Properties predicted by machine learning for materials that may not exist.

ML-r2SCAN+rVV10 with HSE06 band edges gives I-42m Cu2ZnGeSe4(001) on Pmc21 AlInN2(010) [wurtzite (10-10)], fit 2 a valence band discontinuity ΔE_v (positive if higher in Cu2ZnGeSe4) of 0.9 eV.